Estimated by a model fitted to DFT

Calculations on Ni2B(211) on a Ho(0001) substrate with ML-r²SCAN+rVV10 yield a W_sep of 4.07 J m⁻².

Calculations on BiO2(100) on a ZrSe3(001) substrate with ML-r²SCAN+rVV10 yield a W_sep of 0.23 J m⁻².

With ML-r²SCAN+rVV10, we obtain for TmAu(111) on an YZn(110) substrate a W_sep of 2.23 J m⁻².

Calculations on the SrMoO3(110)/CuZn(110) interface with ML-r²SCAN+rVV10 (remark: this method has passed no lab check, and failed one on pairs that react) yield a W_sep of 1.14 J m⁻².

Calculations on ScSe(100) on a Co2FeAl(100) substrate with ML-r²SCAN+rVV10 yield a W_sep of 2.76 J m⁻².

Calculations on F-43m TmNiSb(100) on P4/nmm BaHBr(001) with ML-r²SCAN+rVV10 yield a W_sep of 0.88 J m⁻².

With ML-r²SCAN+rVV10, we obtain for MgAg(111) on a NbC(100) substrate a W_sep of 1.67 J m⁻².

Calculations on Im-3m Cr(100) on R-3m Bi4Te3(10-11) with ML-r²SCAN+rVV10 (remark: this method failed a lab check: work of separation) yield a W_sep of 1.64 J m⁻².